Surrogate-model predictions

Pm-3m CuAu$_{3}$ (100) on an I4/m Zr$_{5}$Te$_{4}$ (110) substrate was studied in surrogate r²SCAN+rVV10, where its ideal work of separation equals 1.57 J m-2. I4/mmm TiAl$_{3}$ (001) on a Fm-3m Ar (110) substrate was studied in surrogate r²SCAN+rVV10 (remark: this method failed a lab check: work of separation), where its ideal work of separation equals 0.14 J m-2. Within surrogate r²SCAN+rVV10, P4/mmm CuAu (110) on a P-62m Pd$_{2}$Si (10-10) substrate is found to have an ideal work of separation of 2.79 J m-2. Within surrogate r²SCAN+rVV10, Fddd Sc2Te3(001) on F-43m CdS(110) is found to have an ideal work of separation of 0.95 J m-2.